Task: estimate the ML-r2SCAN+rVV10 with HSE06 band edges result for hexagonal MoS2(0001) grown on KPrO2(0001), coincidence cell 2 (remark: 4f levels left out).
Answer: VBM of MoS2 relative to KPrO2 -0.4 eV

Task: estimate the ML-r2SCAN+rVV10 with HSE06 band edges result for RuP2(101) grown on GeAsSe(001).
Answer: VBM of RuP2 relative to GeAsSe 0.9 eV

Task: estimate the ML-r2SCAN+rVV10 with HSE06 band edges result for Mg3Sb2(10-11) grown on KTbS2(10-14) (remark: 4f levels left out).
Answer: VBM of Mg3Sb2 relative to KTbS2 2.3 eV

Q: What does ML-r2SCAN+rVV10 with HSE06 band edges give for K2Se3(010) grown on BAs(110)?
A: The VBM of K2Se3 relative to BAs is -0.7 eV.

Task: estimate the ML-r2SCAN+rVV10 with HSE06 band edges result for SrSnO3(001) grown on Cs2SnCl6(110), coincidence cell 2.
Answer: VBM of SrSnO3 relative to Cs2SnCl6 1.2 eV

Task: estimate the ML-r2SCAN+rVV10 with HSE06 band edges result for HfSe3(001) grown on rhombohedral Al2O3(0001), coincidence cell 2.
Answer: VBM of HfSe3 relative to Al2O3 1.2 eV

Task: estimate the ML-r2SCAN+rVV10 with HSE06 band edges result for Y2Ti2O7(110) grown on KH(110).
Answer: VBM of Y2Ti2O7 relative to KH -1.9 eV

Q: What does ML-r2SCAN+rVV10 with HSE06 band edges give for YN(100) grown on InPO4(011)?
A: The VBM of YN relative to InPO4 is 2.9 eV.

Q: What does ML-r2SCAN+rVV10 with HSE06 band edges give for Sb2Se3(100) grown on AlP(110)?
A: The VBM of Sb2Se3 relative to AlP is 0.1 eV.

Task: estimate the ML-r2SCAN+rVV10 with HSE06 band edges result for Ba3As14(010) grown on WSe2(0001).
Answer: VBM of Ba3As14 relative to WSe2 -0.2 eV

Task: estimate the ML-r2SCAN+rVV10 with HSE06 band edges result for KI(110) grown on Ba2HfS4(001).
Answer: VBM of KI relative to Ba2HfS4 -1.0 eV

Task: estimate the ML-r2SCAN+rVV10 with HSE06 band edges result for InSe(0001) [P6_3/mmc] grown on hexagonal CdS(10-10).
Answer: VBM of InSe relative to CdS 0.5 eV

Task: estimate the ML-r2SCAN+rVV10 with HSE06 band edges result for BaZrO3(100) grown on Ba5Nb4O15(0001).
Answer: VBM of BaZrO3 relative to Ba5Nb4O15 0.8 eV

Task: estimate the ML-r2SCAN+rVV10 with HSE06 band edges result for Cmcm InBr(010) on Fm-3m CaSe(100), fit 2.
Answer: VBM of InBr relative to CaSe 0.7 eV

Q: What does ML-r2SCAN+rVV10 with HSE06 band edges give for hexagonal CdS(0001)B grown on SrCuAs(0001)?
A: The VBM of CdS relative to SrCuAs is -2.3 eV.

Task: estimate the ML-r2SCAN+rVV10 with HSE06 band edges result for La2O2S(0001) grown on MgTe(10-10).
Answer: VBM of La2O2S relative to MgTe -1.1 eV

Task: estimate the ML-r2SCAN+rVV10 with HSE06 band edges result for CuAlSe2(101) grown on RuAl2(001).
Answer: VBM of CuAlSe2 relative to RuAl2 -1.2 eV

Task: estimate the ML-r2SCAN+rVV10 with HSE06 band edges result for K2O(111) grown on AlNbO4(110).
Answer: VBM of K2O relative to AlNbO4 3.1 eV

Q: What does ML-r2SCAN+rVV10 with HSE06 band edges give for MgV2O6(001) grown on HfSe3(001), coincidence cell 2?
A: The VBM of MgV2O6 relative to HfSe3 is -2.1 eV.

Task: estimate the ML-r2SCAN+rVV10 with HSE06 band edges result for Bi2Al4O9(010) grown on ThOSe(001).
Answer: VBM of Bi2Al4O9 relative to ThOSe -0.7 eV

Task: estimate the ML-r2SCAN+rVV10 with HSE06 band edges result for NbRuSb(110) grown on CuGaO2(01-12).
Answer: VBM of NbRuSb relative to CuGaO2 1.2 eV

Q: What does ML-r2SCAN+rVV10 with HSE06 band edges give for P3221 SiO2(01-11) on C2/m Sc2Si2O7(010)?
A: The VBM of SiO2 relative to Sc2Si2O7 is -0.6 eV.

Task: estimate the ML-r2SCAN+rVV10 with HSE06 band edges result for Si(110) grown on rhombohedral Al2O3(0001).
Answer: VBM of Si relative to Al2O3 3.6 eV

Q: What does ML-r2SCAN+rVV10 with HSE06 band edges give for NdOBr(001) grown on MgF2(101), coincidence cell 2 (remark: 4f levels left out)?
A: The VBM of NdOBr relative to MgF2 is 2.8 eV.

Q: What does ML-r2SCAN+rVV10 with HSE06 band edges give for t-ZrO2(100) grown on HgCdTe2(001) [zincblende (100)]?
A: The VBM of ZrO2 relative to HgCdTe2 is -2.7 eV.

Task: estimate the ML-r2SCAN+rVV10 with HSE06 band edges result for Fm-3m PbTe(110) on Fm-3m TlBr(100).
Answer: VBM of PbTe relative to TlBr 0.9 eV

Task: estimate the ML-r2SCAN+rVV10 with HSE06 band edges result for MgF2(100) grown on In4Sn3O12(01-1).
Answer: VBM of MgF2 relative to In4Sn3O12 -2.8 eV

Task: estimate the ML-r2SCAN+rVV10 with HSE06 band edges result for TeO2(100) grown on CdP2(010), coincidence cell 4.
Answer: VBM of TeO2 relative to CdP2 -1.9 eV

Q: What does ML-r2SCAN+rVV10 with HSE06 band edges give for ZnTe(110) grown on MgCN2(01-12)?
A: The VBM of ZnTe relative to MgCN2 is 1.4 eV.

Task: estimate the ML-r2SCAN+rVV10 with HSE06 band edges result for SiO2(101) [P4_12_12] grown on La2O2S(0001).
Answer: VBM of SiO2 relative to La2O2S -2.3 eV

Task: estimate the ML-r2SCAN+rVV10 with HSE06 band edges result for P-3m1 SrMg2As2(0001) on Pnma GeSe(001).
Answer: VBM of SrMg2As2 relative to GeSe -0.1 eV

Task: estimate the ML-r2SCAN+rVV10 with HSE06 band edges result for LiBr(100) grown on BaSnO3(100), coincidence cell 3.
Answer: VBM of LiBr relative to BaSnO3 0.9 eV